A fitted model's guesses for materials that may not exist.

| compound | symmetry | case | theory | remark | result |
|---|---|---|---|---|---|
| PdCu | Imma | - | ML-DFT-r2SCAN | - | root-mean-square Fermi velocity 6.07 ×10⁵ m/s |
| Ru2AlTa2Zr6 | I4/mmm | - | ML-DFT-r2SCAN | - | lowest unscreened intraband plasma energy over electric-field directions 2.44 eV |
| C10H12Cl2Ta2Si | I-4m2 | - | ML-r2SCAN+rVV10 | - | longitudinal wave speed c_L 2.87 km s⁻¹ |
| InTaSi2O8 | I-4m2 | - | ML-DFT-r2SCAN | - | maximum piezoelectric energy-harvesting figure of merit (FOM) 3.14 GPa |
| I-42m Ag2ZnSnS4(110) on C2/m AlNbO4(001) | - | - | ML-r2SCAN+rVV10 with HSE06 band edges | - | conduction band step from AlNbO4 to Ag2ZnSnS4 -1.27 eV |
| Heusler InMnNi2 | - | - | ML-DFT-r2SCAN | - | P(E_F) -42 % |
| Sr3LaInS6 | R-3c | - | ML-r2SCAN+rVV10 | - | electron effective mass along [001] 0.36 m_e |
| PtNi6Ba2P | C2/m | - | ML-DFT-r2SCAN | - | crystallographic density D_x 8.09 g/cm³ |
| Ti3Nd4Li6O16 | P1 | - | ML-DFT-r2SCAN | 4f levels left out | estimated hydrostatic deformation potential of the lowest direct gap (dE/d ln V) 0.05 eV |
| Sc2Te3(001) grown on SiO2(100) (I-42d) | - | - | ML-r2SCAN+rVV10 | - | interface dipole barrier -2.25 eV |
| CaCu2O4 | I4_1/a | - | ML-r2SCAN+U and HSE06 | - | frequency of the most intense IR-active phonon 664 cm-1 |
| Au5YAs2 | Immm | - | ML-DFT-r2SCAN | - | reflectance at a wavelength of 650 nm 52.2 % |
| platinum diantimonide | Fm-3m | - | ML-DFT-r2SCAN | - | ZPE 23.9 meV per atom |
| BaIn2O4 | Pnma | interstitial O, in the growth that favours it most | ML-r2SCAN with HSE06 band edges | further charges may be stable | formation energy (charge 0, Fermi level at VBM) 2.45 eV |
| Pt(111) on Y2O3(110) (bixbyite structure) | - | - | ML-r2SCAN+rVV10 | - | interfacial distance 2.22 Å |
| Y16Zn4Ni3Te9 | Pm | - | ML-DFT-r2SCAN | - | universal elastic anisotropy (A_U) 0.36 |